# Output of a DFT surrogate for known or invented materials

ML-r²SCAN+rVV10 with HSE06 band edges predicts that the point defect Rh_Sb in MgSnSbP [I2_12_12_1] (at the defect's most favorable μ limit) (remark: further charges may be stable) has a formation energy at the VBM for charge state -1 of 3.2 eV.